Surrogate-model predictions.

We ran ML-r²SCAN on C₁₇H₁₃FO₄S [No. 2] and found that its hole mass is 11.2 m_e. When Sr3Ca3Ni2B4Pt12 [Cmmm] is calculated with ML-r²SCAN, the bulk modulus is 138 GPa.